A fitted model's guesses for known or invented materials (not first-principles results)

Calculations on the La4Pt(110) surface [I4/mmm, tetragonal] with ML-RPBE yield an E_ads of CH3 (RPBE) of 0.28 eV.